# Estimates from a network trained on simulations for real and hypothetical materials (not simulated directly)

melt-quenched amorphous La-Hf-O (cation ratio La:Hf = 65:35) was studied in ML-r²SCAN with HSE06's shift (remark: a learned potential made the glass; this method failed a lab check), where its estimated E$_{Tauc}$ equals 5.26 eV. Within ML-r²SCAN with HSE06's shift, amorphous Te25Se70Si5 (remark: a learned potential made the glass; this method failed a lab check) is found to have an estimated E$_{Tauc}$ of 1.02 eV.